# Properties predicted by machine learning for known or invented materials (not calculations)

We ran ML-r2SCAN on a neutral Zn vacancy (V_Zn) in Ag2ZnSiO4 in Pc (Zn-rich) and found that its defect formation energy is 5.36 eV.